compound & method & remark & valence band offset (first layer relative to the second layer) [eV] \\
\hline
In$_{0.125}$Al$_{0.875}$As$_{0.0625}$P$_{0.9375}$/In$_{0.5625}$Ga$_{0.4375}$P, (001) orientation, at the in-plane lattice constant of Si$_{0.75}$Ge$_{0.25}$ & ML-HSE06+SOC & this method failed a lab check & -0.5 \\
AlAs$_{0.5625}$Sb$_{0.4375}$/ZnS, (001) orientation, at the in-plane lattice constant of InP & ML-HSE06+SOC & this method failed a lab check & 1.1 \\
Zn0.1875Cd0.8125S0.0625Se0.9375/In0.625Ga0.375As0.1875P0.8125 on InP(110) & ML-HSE06+SOC & this method failed a lab check & -0.5 \\
Si$_{0.125}$Ge$_{0.875}$/Si$_{0.90625}$Ge$_{0.09375}$, (001) orientation, at the in-plane lattice constant of Si$_{0.25}$Ge$_{0.75}$ & ML-HSE06+SOC & this method failed a lab check & 0.5 \\
In$_{0.125}$Ga$_{0.875}$As/Al$_{0.4375}$Ga$_{0.5625}$As, (001) orientation, at the in-plane lattice constant of In$_{0.375}$Al$_{0.625}$As & ML-HSE06+SOC & this method failed a lab check & 0.2 \\
GaAs$_{0.75}$Sb$_{0.25}$/In$_{0.5}$Al$_{0.5}$As$_{0.5}$P$_{0.5}$, (001) orientation, at the in-plane lattice constant of InP & ML-HSE06+SOC & this method failed a lab check & 0.7 \\
InP/Al$_{0.25}$Ga$_{0.75}$As$_{0.25}$Sb$_{0.75}$, (001) orientation, at the in-plane lattice constant of InP & ML-HSE06+SOC & this method failed a lab check & -1.0 \\
ZnS$_{0.4375}$Se$_{0.375}$Te$_{0.1875}$/Al$_{0.9375}$Ga$_{0.0625}$As, (001) orientation, at the in-plane lattice constant of GaAs & ML-HSE06+SOC & this method failed a lab check & -0.3 \\
ZnSe$_{0.6875}$Te$_{0.3125}$/GaAs, (001) orientation, at the in-plane lattice constant of GaAs & ML-HSE06+SOC & this method failed a lab check & -0.3 \\
Al$_{0.125}$Ga$_{0.875}$Sb/AlAs, (110) orientation, at the in-plane lattice constant of InAs$_{0.625}$P$_{0.375}$ & ML-HSE06+SOC & this method failed a lab check & 1.1 \\
In$_{0.625}$Al$_{0.375}$As$_{0.6875}$P$_{0.3125}$/In$_{0.6875}$Al$_{0.3125}$As, (001) orientation, at the in-plane lattice constant of In$_{0.625}$Al$_{0.375}$As & ML-HSE06+SOC & this method failed a lab check & -0.1 \\
GaSb/In$_{0.125}$Al$_{0.625}$Ga$_{0.25}$As$_{0.3125}$Sb$_{0.6875}$, (001) orientation, at the in-plane lattice constant of InAs & ML-HSE06+SOC & this method failed a lab check & 0.4 \\
In0.6875Ga0.3125As0.5625P0.4375/GaP0.875Sb0.125 on GaP(001) & ML-HSE06+SOC & this method failed a lab check & 0.2 \\
In$_{0.8125}$Al$_{0.1875}$As/Al$_{0.9375}$Ga$_{0.0625}$P, (110) orientation, at the in-plane lattice constant of In$_{0.875}$Ga$_{0.125}$As & ML-HSE06+SOC & this method failed a lab check & 0.4 \\
GaAs$_{0.875}$P$_{0.125}$/Zn$_{0.1875}$Mg$_{0.8125}$S$_{0.75}$Se$_{0.25}$, (001) orientation, at the in-plane lattice constant of GaP & ML-HSE06+SOC & this method failed a lab check & 2.1 \\
InAs/Al0.25Ga0.75Sb on InP(001) & ML-HSE06+SOC & this method failed a lab check & -0.6 \\